Surrogate-model predictions for known or invented materials:

ML-r2SCAN run on TaRh6Sb (Pmmn) finished: density of states at the Fermi level = 0.637 per eV per atom
ML-r2SCAN run on rhombohedral InZn2Mg2BaGe (R-3m) finished: density of states at the Fermi level = 0.270 per eV per atom